Machine-learning estimates, not calculations

The nearest-neighbour configuration of W substituting for Mo and Sn substituting for Mo in 2H-MoS2 (space group P63/mmc) was studied in estimated HSE06, where its binding energy (positive if they attract) (Fermi level at mid-gap) equals -0.14 eV.
Within ML-estimated HSE06, Co_i^+2 in Ge (space group Fd-3m) (diamond-cubic) is found to have a migration barrier of 0.43 eV.
Within ML-estimated HSE06, the V_O-Na_i pair in monoclinic ZrO2 is found to have a binding energy when E_F lies at mid-gap of -0.09 eV.
Within surrogate HSE06, a single H interstitial and one Ga atom in place of a host Zr atom on neighbouring sites in HfZrO4 (space group Pc) (an ordered alloy) is found to have a binding energy (positive if they attract) (Fermi level at mid-gap) of 0.6 eV.
Within ML-HSE06, Hf on Ce's site next to interstitial K in cubic CeO2 is found to have a binding energy associated with Hf_Ce(0) + K_i(+1) → Hf_Ce–K_i(+1) of 0.39 eV.
The interstitial As atom carrying total charge +1 in TiO2 (space group P42/mnm) (rutile) was studied in ML-r2SCAN, where its migration barrier equals 0.89 eV.
Within surrogate r2SCAN, mobile interstitial Mo in charge state +2 in garnet Y3Al5O12 is found to have a rate-limiting migration barrier of 1.23 eV.
The C_N-Zr_Ga complex in hexagonal GaN was studied in ML-HSE06, where its binding energy at E_F = mid-gap equals 0.5 eV.